Machine-learning estimates, not calculations

Compound, Space group, Case, Functional, Binding energy (positive if they attract) (Sn_Hf(-2) + Cr_i(0) → Sn_Hf–Cr_i(-2)) [eV]
HfO2, Pca21, Sn on the Hf sublattice and one Cr atom in an interstitial position side by side, ML-predicted HSE06, 0.64